| Compound | Space group | Case | Functional | Defect formation enthalpy ΔHf [eV] |
|---|---|---|---|---|
| CuZn2AlSe4 | I-42m | neutral Se vacancy, Se-rich | ML-r²SCAN | 3.69 |
| orthorhombic CaSn4O10 | Pmm2, orthorhombic | neutral Ca vacancy (VCa), Ca-rich limit | ML-r2SCAN+U | 11.40 |